Estimated by a model fitted to DFT

Compound	Symmetry	Case	Method	Migration enthalpy [eV]
ZnS	-	-1 state of diffusing F interstitials, zinc-blende	estimated r2SCAN	1.24
MgO	Fm-3m	Cl_O + V_O complex in charge state +1, rock-salt	ML-estimated r2SCAN	4.78